Estimates for ideal, clean interfaces

orthorhombic V₃B₄(001)/rhombohedral CuRhO₂(10-14) interface
functional: ML-r2SCAN+rVV10
remark: this method failed a lab check: work of separation
work of separation per unit area: 4.52 J/m^2

cubic SrMg(100)/rhombohedral RbLaO₂(10-14) interface
functional: ML-r2SCAN+rVV10
remark: this method failed a lab check: work of separation
work of separation per unit area: 0.71 J/m^2